Machine-learning estimates, not calculations

According to surrogate DFT (r2SCAN), Mn migration by the interstitial mechanism in SiC [P63mc] (4H, charge +2) has a migration barrier of 2.8 eV.

At the ML-estimated hybrid DFT (HSE06) level, B on C's site next to interstitial Fe in C [Fd-3m] shows a binding energy (positive if they attract) (Fermi level at the conduction band's bottom) of -0.04 eV.

According to surrogate hybrid DFT (HSE06), B on Zr's site next to interstitial O in monoclinic ZrO2 [P21/c] (remark: shallow levels aren't counted) has a transition level above valence band (0/-1) of 1.66 eV.

According to ML-hybrid DFT (HSE06), interstitial Cl next to interstitial Ni in diamond cubic Si [Fd-3m] has a binding energy (positive if they attract) (Fermi level at mid-gap) of 0.27 eV.

According to ML-hybrid DFT (HSE06), a N–Ni defect pair (N_i–Ni_i) in α-aluminum(III) oxide (remark: shallow levels aren't counted) has a transition level above valence band (+5/+4) of 0.28 eV.

At the ML-hybrid DFT (HSE06) level, an In–La defect pair (InHf–LaHf) in monoclinic hafnium(IV) oxide shows a binding energy (positive if they attract) (Fermi level at the host's own trapped hole's level) of 0.9 eV.

At the ML-hybrid DFT (HSE06) level, a Be–H defect pair (Be_i–H_i) in hexagonal gallium mononitride shows a binding energy (positive if they attract) (Fermi level at the conduction band's bottom) of 2.06 eV.

At the ML-predicted hybrid DFT (HSE06) level, a Sc–Se defect pair (ScGe–SeO) in alpha-quartz germanium(IV) oxide shows a binding energy (positive if they attract) (Fermi level at the host's own trapped hole's level) of 3.07 eV.

At the surrogate hybrid DFT (HSE06) level, B on Al's site next to interstitial Ni in wurtzite AlN [P63mc] (remark: shallow levels aren't counted) shows a transition level above valence band (0/-1) of 5.36 eV.

At the surrogate hybrid DFT (HSE06) level, a Si–Te defect pair (SiGe–TeGe) in diamond-cubic germanium [Fd-3m] shows a binding energy (positive if they attract) (Fermi level at mid-gap) of -0.08 eV.

According to ML-estimated hybrid DFT (HSE06), a Sn–vacancy defect pair (SnSi–VSi) in zinc-blende Si0.5Ge0.5 (alloy in an ordered configuration) (remark: shallow levels aren't counted) has a transition level above valence band (-2/-3) of 1.08 eV.

According to ML-estimated hybrid DFT (HSE06), a Hf–Hf defect pair (HfGa–HfGa) in cubic gallium monoarsenide has a binding energy (positive if they attract) (Hf_Ga(+1) + Hf_Ga(+1) → Hf_Ga–Hf_Ga(+2)) of -0.25 eV.